# Output of a DFT surrogate for possibly hypothetical materials (not simulated directly)

CaGeTe3 (space group P-31m, trigonal) / ML-r2SCAN+rVV10 / zero point energy: 22 meV/atom
SrRuPaO6 (strontium ruthenium protactinium oxide) (space group P312, trigonal) / ML-r2SCAN meta-GGA / zero point energy: 61 meV/atom
Y3AlThS7 (yttrium aluminum thorium sulfide) (space group P6_3, hexagonal) / ML-r2SCAN meta-GGA / zero point energy: 38 meV/atom
Ru2CdSiTe4 (space group Pna2_1, orthorhombic) / ML-r2SCAN+rVV10 / zero point energy: 30 meV/atom
MgSr3Co4O12 (magnesium strontium cobalt oxide) (space group P1, triclinic) / ML-r2SCAN+U / zero point energy: 69 meV/atom
Cu2ZrSe3 (copper zirconium selenide) (space group P1, triclinic) / ML-r2SCAN+rVV10 / zero point energy: 27 meV/atom
MgNiPt2Bi2 intermetallic (space group P-6m2, hexagonal) / ML-r2SCAN meta-GGA / zero point energy: 22 meV/atom
BaPtTeO6 (space group P312, trigonal) / ML-r2SCAN meta-GGA / zero point energy: 69 meV/atom
ScRhF6 (scandium rhodium fluoride) (space group C2/m, monoclinic) / ML-r2SCAN+rVV10 / zero point energy: 57 meV/atom
Tb2Y3Mn3In4Ga6S24 (space group P4mm, tetragonal) / ML-r2SCAN meta-GGA / zero point energy: 37 meV/atom
TaNbSe2O9 (space group Pnn2, orthorhombic) / ML-r2SCAN meta-GGA / zero point energy: 69 meV/atom
FrRbTi6O13 (francium rubidium titanium oxide) (space group C2/m, monoclinic) / ML-r2SCAN meta-GGA / zero point energy: 67 meV/atom
Mg2ScWS6 (magnesium scandium tungsten sulfide) (space group P1, triclinic) / ML-r2SCAN+U / zero point energy: 42 meV/atom
Sr2Ag2TeSeF2 (space group P4mm, tetragonal) / ML-r2SCAN meta-GGA / zero point energy: 25 meV/atom
Cs(NH3)2NH2 (space group C222_1, orthorhombic) / ML-r2SCAN+rVV10 / zero point energy: 209 meV/atom
Ba2SiTe2Se2 (space group P2_1/m, monoclinic) / ML-r2SCAN+rVV10 / zero point energy: 25 meV/atom
Ba2OI2 (space group Ibam) / ML-r2SCAN+rVV10 / zero point energy: 23 meV/atom
Mn2Al2O5 (manganese aluminum oxide) (space group P-3m1, trigonal) / ML-r2SCAN+rVV10 / zero point energy: 75 meV/atom
NiCo (space group Pm-3m) / ML-r2SCAN meta-GGA / zero point energy: 38 meV/atom
SrSi2Sn4B2Se12 (space group Pmn21) / ML-r2SCAN meta-GGA / zero point energy: 34 meV/atom
MgCdSe2 (magnesium cadmium selenide) (space group P-4m2, tetragonal) / ML-r2SCAN+rVV10 / zero point energy: 29 meV/atom
ThGeS4 (space group I4_1/acd, tetragonal) / ML-r2SCAN meta-GGA / zero point energy: 39 meV/atom
Au3Sn2Ge3P6 (space group I-43m, cubic) / ML-r2SCAN meta-GGA / zero point energy: 37 meV/atom
Sr3Ga2P4 (strontium gallium phosphide) (space group Pnnm, orthorhombic) / ML-r2SCAN meta-GGA / zero point energy: 34 meV/atom
NaScTe2 (sodium scandium telluride) (space group C2/m, monoclinic) / ML-r2SCAN+rVV10 / zero point energy: 24 meV/atom
Li3Ca(OH)6Cl2 (space group R-3m, rhombohedral) / ML-r2SCAN meta-GGA / zero point energy: 146 meV/atom
Na3Ag3Mo2O6F6 (space group R-3, rhombohedral) / ML-r2SCAN meta-GGA / zero point energy: 51 meV/atom
Ca10V3O12(AsO4)3F2 (space group P-6, hexagonal) / ML-r2SCAN meta-GGA / zero point energy: 68 meV/atom
Sr4Cd4Ge2Ru2O13 (space group C2/m, monoclinic) / ML-r2SCAN+U / zero point energy: 54 meV/atom
Rb3YF6 (rubidium yttrium fluoride) (space group I4/mmm, tetragonal) / ML-r2SCAN meta-GGA / zero point energy: 32 meV/atom
Be2Cd2Au2S5 (beryllium cadmium gold sulfide) (space group Cm, monoclinic) / ML-r2SCAN meta-GGA / zero point energy: 44 meV/atom
ZnMg9O10 (zinc magnesium oxide) (space group P-1, triclinic) / ML-r2SCAN+U / zero point energy: 72 meV/atom